a-Ge33Si11Sb7Te40Se9; ML-r2SCAN+D3 (remark: a learned potential made the glass); estimated gap without tail states 1.1 eV
Al52Co41C7 amorphous alloy (2.618 g/cc); ML-r2SCAN+rVV10 (remark: a learned potential made the glass); formation energy 0.0 eV/atom